# Neural-network predictions for known or invented materials (not calculations)

Compound, Symmetry, System, Theory, Remark, Transition level above valence band (0/-1) [eV]
tetragonal BiGa2S4, No. 126, N_{S}, ML-r²SCAN with HSE06 band edges, further charges may be stable, 0.8
CuInTe2, I-42d, Cr on In's site, ML-DD-RSH-CAM, further charges may be stable, 0.4
tetragonal AgGaS2, No. 122, V_{S}, ML-r²SCAN with HSE06 band edges, further charges may be stable, 1.9
tetragonal ordered Mg0.5Cd0.5Se, No. 115, N_{Se}, ML-r²SCAN+rVV10 with HSE06 band edges, further charges may be stable, 0.5
CdGeP2, I-42d, Cd vacancy, ML-r²SCAN+rVV10 with HSE06 band edges, further charges may be stable, 0.2
Ca4SiSn3S12, I41/amd, S vacancy, ML-DFT-HSE06, further charges may be stable, 2.3
tetragonal Rb7Zn6As7Se7S14, No. 139, As_{S}, ML-DFT-HSE06, further charges may be stable, 1.1
trigonal GeSiTe3, No. 147, V_{Ge}, ML-r²SCAN+rVV10 with HSE06 band edges, further charges may be stable, 0.4
trigonal Na14Cd2O9, No. 147, Li_{Cd}, ML-r²SCAN with HSE06 band edges, further charges may be stable, 1.7
monoclinic ordered Al0.5In0.5Sb0.125As0.875, No. 6, Mg_{In}, ML-DFT-HSE06, further charges may be stable, 0.0
orthorhombic Nb2PS10, No. 18, C_{S}, ML-DFT-HSE06, further charges may be stable, 1.4
triclinic Y3InO6, No. 1, O_{i}, ML-r²SCAN with HSE06 band edges, further charges may be stable, 2.1
B3AlN4, Pm, N vacancy, ML-DFT-HSE06, further charges may be stable, 4.7
orthorhombic SrCO3, No. 62, C_{i}, ML-DFT-HSE06, further charges may be stable, 4.6
tetragonal BaSe3, No. 113, Br_{Se}, ML-r²SCAN+rVV10 with HSE06 band edges, further charges may be stable, 1.2
orthorhombic Ac3Ag3Bi4, No. 65, V_{Ac}, ML-DFT-HSE06, further charges may be stable, 0.0